None of the values below was calculated or measured; each is a machine-learned estimate of what the named method would yield. Some random noise has been added.

The ML-estimated HSE06 data give the neutral binding energy (referenced to the two isolated neutral defects, positive if pairing is favoured) for one N atom in place of a host O atom and a single Te atom replacing O in adjacent positions in the polar orthorhombic HfO2 lattice as 1.35 eV.
For a single Te atom replacing Sb in the first coordination shell of Zn at an interstitial site in GaSb (F-43m), the binding energy (drop in energy from two distant neutral defects to one neutral pair) at the ML-estimated HSE06 level of theory is 0.62 eV.
The neutral-pair binding energy that ML-estimated HSE06 assigns to a single Cr atom replacing In immediately neighbouring an interstitial Al atom in In0.5Ga0.5As, with In and Ga in alternate (001) planes (the real alloy is mostly random) is 1.1 eV.
Next is a single Cu vacancy and substitutional Zr on the Cu site in adjacent positions in the cuprite Cu2O lattice, where ML-estimated HSE06 puts the pair stabilization energy (energy saved by combining two neutral defects into a neutral complex) at 3.6 eV.
The ML-estimated HSE06 functional places the pair dissociation energy (energy needed to split the neutral pair into isolated neutral defects) for the Cr-on-Si substitution and an extra C atom between lattice sites in adjacent positions in the β-Si3N4 lattice at about 2.6 eV.
Here the binding energy (drop in energy from two distant neutral defects to one neutral pair) for one Mg atom in place of a host La atom directly beside one F atom in an interstitial position in hexagonal La2O3 is given by ML-estimated HSE06 as 1.5 eV.
Within ML-estimated HSE06, the association energy (energy released on pairing, with all species neutral) for Zr substituting for Ga in the first coordination shell of H substituting for Sb in GaSb (F-43m) comes to about 2.3 eV.
When a pair of adjacent defects in Si2N2O comprising an extra W atom between lattice sites and interstitial Mo is treated with ML-estimated HSE06, the binding energy (cost of moving the two defects far apart, all species neutral) is 3.1 eV.
For reference, the ML-estimated HSE06 neutral binding energy (referenced to the two isolated neutral defects, positive if pairing is favoured) for one La atom in place of a host W atom and the Cl interstitial on neighbouring sites in WS2 (P63/mmc) is 1.22 eV.
For a system consisting of a complex of Cl substituting for Se and one C atom adsorbed on the sheet at nearest-neighbour separation in monolayer MoSe2, the ML-estimated HSE06 binding energy (energy released when two neutral defects form a neutral pair) is -0.2 eV.
Property: neutral binding energy (referenced to the two isolated neutral defects, positive if pairing is favoured); system: substitutional Au on the Sr site and the Ca-on-Ti substitution in adjacent positions in the SrTiO3 lattice; ML-estimated HSE06 value: -0.06 eV.
The short answer is that the ML-estimated HSE06 pair binding energy (energy of the isolated neutral defects minus that of the neutral pair) for F occupying one P site adjacent to the Zn-on-Ga substitution in GaP (F-43m) is 2.2 eV.
Within the ML-estimated HSE06 approximation, the binding energy (drop in energy from two distant neutral defects to one neutral pair) for N substituting for O paired with the Nb-on-Ce substitution at nearest-neighbour distance in CeO2 takes the value about 2.3 eV.
